Approximate values from a learned model for possibly hypothetical materials:

Formula, Functional, Remark, Density [g/cm³]
a-S₀.₇₈Ga₀.₁₆Ge₀.₀₆, ML-r2SCAN+rVV10, a learned potential made the glass, 2.59
a-Al₀.₇₅Zr₀.₁₇Nb₀.₀₈Ox, ML-r2SCAN+rVV10, a learned potential made the glass, 3.86
a-La₀.₄₁Hf₀.₂₈Sr₀.₁₈Bi₀.₁₃Ox, ML-r2SCAN+rVV10, a learned potential made the glass, 7.07
a-Ta₀.₆₂Y₀.₃₂Ti₀.₀₆Ox, ML-r2SCAN+rVV10, a learned potential made the glass, 7.02
amorphous Ta49Bi28Pb23 oxide, ML-r2SCAN+rVV10, a learned potential made the glass, 8.22
amorphous silicon aluminum oxynitride (Si₀.₆₈Al₀.₃₂O₁.₅₀₃N₀.₂₂₅), ML-r2SCAN+rVV10, a learned potential made the glass, 2.56
a-Si₀.₃₅Hf₀.₃₂Al₀.₂Sc₀.₁₃Ox, ML-r2SCAN+rVV10, a learned potential made the glass, 5.01
a-Si₀.₄₂Hf₀.₃Al₀.₂₈Ox, ML-r2SCAN+rVV10, a learned potential made the glass, 4.64
a-Te₀.₈₄Bi₀.₁In₀.₀₆Ox, ML-r2SCAN+rVV10, a learned potential made the glass, 5.93
a-Ge₀.₄₂Te₀.₂₉Se₀.₂₂Al₀.₀₇, ML-r2SCAN+rVV10, a learned potential made the glass, 5.05
amorphous Mg39Zr30Ga17Al14 oxide, ML-r2SCAN+rVV10, a learned potential made the glass, 4.28
amorphous Pb76Sc24 oxynitride with 15% N, ML-r2SCAN+rVV10, a learned potential made the glass, 7.22
amorphous Ga73Na27 oxynitride with 23% N, ML-r2SCAN+rVV10, a learned potential made the glass, 4.56
amorphous barium boron lanthanum oxynitride (Ba₀.₄₇B₀.₃₄La₀.₁₉O₀.₁₅₂N₀.₇₄₂), ML-r2SCAN+rVV10, a learned potential made the glass, 5.13
a-B₀.₇₇P₀.₂₃, ML-r²SCAN, a learned potential made the glass, 4.37
amorphous Ga14Se63Te23, ML-r2SCAN+rVV10, a learned potential made the glass, 4.82